Within ML-r²SCAN+rVV10 with HSE06 band edges, trirutile-type magnesium bismuthate (110) on top of cubic lithium sulfide (110) is found to have a valence band offset Ev(Bi2MgO6) − Ev(Li2S) of -0.90 eV.
Within ML-r²SCAN+rVV10 with HSE06 band edges, trigonal BaMg2Bi2 (0001) on top of orthorhombic molybdenum trioxide (100) is found to have a valence band offset Ev(BaMg2Bi2) − Ev(MoO3) of 3.36 eV.
kesterite-type Cu2ZnGeTe4 (001) on top of hexagonal chromium disilicide (10-10) was studied in ML-r²SCAN+rVV10 with HSE06 band edges, where its valence band offset Ev(Cu2ZnGeTe4) − Ev(CrSi2) equals 0.10 eV.
Within ML-r²SCAN+rVV10 with HSE06 band edges, monoclinic strontium dialuminate (110) on top of half-Heusler ThNiSn (100) is found to have a valence band offset Ev(SrAl4O7) − Ev(ThNiSn) of -4.02 eV.
cubic lithium bromide (100) on top of hexagonal beryllium oxide (10-10), fit 2 was studied in ML-r²SCAN+rVV10 with HSE06 band edges, where its valence band offset Ev(LiBr) − Ev(BeO) equals 1.64 eV.
tetragonal thorium oxysulfide (001) on top of cubic gallium arsenide (110) was studied in ML-r²SCAN+rVV10 with HSE06 band edges, where its valence band offset Ev(ThOS) − Ev(GaAs) equals -1.78 eV.
F-43m InP(100) on R-3m RbPrSe2(10-11) was studied in ML-r²SCAN+rVV10 with HSE06 band edges (remark: 4f levels left out), where its valence band offset Ev(InP) − Ev(RbPrSe2) equals 0.87 eV.
rhombohedral indium fluoride (01-12) on top of hexagonal molybdenum diselenide (0001), fit 2 was studied in ML-r²SCAN+rVV10 with HSE06 band edges, where its valence band offset Ev(InF3) − Ev(MoSe2) equals -5.45 eV.
P63mc CdBr2(0001) [4H polytype] on F-43m InP(100) was studied in ML-r²SCAN+rVV10 with HSE06 band edges, where its valence band offset Ev(CdBr2) − Ev(InP) equals -3.12 eV.
NaCl-type sodium iodide (110) on top of monoclinic alumina (100) was studied in ML-r²SCAN+rVV10 with HSE06 band edges, where its valence band offset Ev(NaI) − Ev(Al2O3) equals 1.98 eV.
cubic indium antimonide (111)A on top of tetragonal platinum(II) sulfide (101) was studied in ML-r²SCAN+rVV10 with HSE06 band edges, where its valence band offset Ev(InSb) − Ev(PtS) equals 0.68 eV.
Within ML-r²SCAN+rVV10 with HSE06 band edges, Fddd BaAu2P4(001) on Fm-3m KF(100) is found to have a valence band offset Ev(BaAu2P4) − Ev(KF) of 3.75 eV.
cubic strontium sulfide (100) on top of orthorhombic antimony trisulfide (100) was studied in ML-r²SCAN+rVV10 with HSE06 band edges, where its valence band offset Ev(SrS) − Ev(Sb2S3) equals 0.12 eV.
hexagonal aluminum nitride (11-20) on top of hexagonal tungsten diselenide (0001) was studied in ML-r²SCAN+rVV10 with HSE06 band edges, where its valence band offset Ev(AlN) − Ev(WSe2) equals -1.53 eV.
R-3m CaCN2(01-12) on F-43m GaN(100) was studied in ML-r²SCAN+rVV10 with HSE06 band edges, where its valence band offset Ev(CaCN2) − Ev(GaN) equals -0.38 eV.
Within ML-r²SCAN+rVV10 with HSE06 band edges, cubic germanium (100) on top of titanium dioxide (100) [P4_2/mnm] is found to have a valence band offset Ev(Ge) − Ev(TiO2) of 3.00 eV.